ML-r2SCAN predicts that orthorhombic B3GdSc (space group Cmcm, No. 63) has a Drude plasma energy ħΩ_p of 3.45 eV.
ML-r2SCAN gives tetragonal C6Hf5In (space group P4/mmm, No. 123) an incompressibility of 231 GPa.
ML-r²SCAN with HSE06 band edges predicts that ScAg4 deposited on BeTe (001) (remark: this method failed a lab check) has a Schottky barrier Φn of 1.49 eV.
ML-r²SCAN+rVV10 gives the ζ-Fe2N-type Mo2C (111)–Ni (111) interface (remark: this method failed a lab check) an interface separation energy of 3.81 J/m^2.
ML-r²SCAN+rVV10 with HSE06 band edges predicts that Ta(110) on Bi2O3(010) (bismite structure) has a Schottky barrier Φn of 1.06 eV.
ML-r2SCAN predicts that a dilute Hf solute in Au (space group Fm-3m) has an E_sol relative to the pure solute element of -1.80 eV.
ML-r2SCAN predicts that cubic Cs2F6RhTl (space group Fm-3m, No. 225) has an electron band mass of 1.80 m0.
ML-HSE06 gives the (100) surface of FrZr6Br13 (space group P-1) (from the bulk band edges) an ionisation energy of 4.18 eV.